Surrogate-model predictions

ML-r²SCAN+rVV10 gives orthorhombic zirconium monosilicide (010) on top of pyroxene-type BiGaO3 (001) (remark: this method failed a lab check: work of separation) a work of separation of 1.16 J/m^2.